Crystal	Theory	Grain-boundary segregation free energy ΔG_seg [eV]
K solute in Au at 550 K	ML-r²SCAN	-0.98